Machine-learning estimates, not calculations

crystal & functional & remark & separation work [J/m²] \\
\hline
P6$_{3}$/mmc Ta$_{3}$AlC$_{2}$ (0001)/Fm$\bar{3}$m barium fluoride (111) & ML-r²SCAN+rVV10 & this method failed a lab check: work of separation & 0.78 \\
Fm$\bar{3}$m nickel (100)/C2/m zinc pyrovanadate (110) & ML-r²SCAN+rVV10 & this method failed a lab check: work of separation & 1.61 \\
P4/nmm CaHCl(001) on Fm-3m Cs2TeCl6(100) & ML-r²SCAN+rVV10 & - & 0.15 \\
P6$_{3}$/mmc magnesium (0001)/P6/mmm LaCu$_{2}$ (10$\bar{1}$1) & ML-r²SCAN+rVV10 & - & 1.67 \\
Pm-3m YB6(111) on Fm-3m Na2Te(111) & ML-r²SCAN+rVV10 & this method failed a lab check: work of separation & 0.42 \\
P63/mmc Co(10-10) on Fm-3m RbF(100) & ML-r²SCAN+rVV10 & this method failed a lab check: work of separation & 0.53 \\
Fm$\bar{3}$m cesium hexachlorostannate (110)/Fd$\bar{3}$m lanthanum hafnate (110) & ML-r²SCAN+rVV10 & - & 0.54 \\
Fm$\bar{3}$m indium monotelluride (100)/Pm$\bar{3}$m ZrRu (100) & ML-r²SCAN+rVV10 & - & 2.77 \\